Rough figures, taken from calculations and perturbed at random

formula & space group & case & functional & remark & result \\
\hline
bulk 2H-MoS2 & - & Cl_S substitution next to titanium on the molybdenum site & approximate HSE06 & - & CBM-referenced depth of ε(0/-1) 0.69 eV \\
monoclinic HfO2 & P21/c & nearest-neighbour pair of one Y atom in place of a host Hf atom and a single N atom replacing O & approximate HSE06 & N_O(+5) may not be converged & binding energy associated with N_O(+5) + Y_Hf(-1) → N_O–Y_Hf(+4) 1.08 eV \\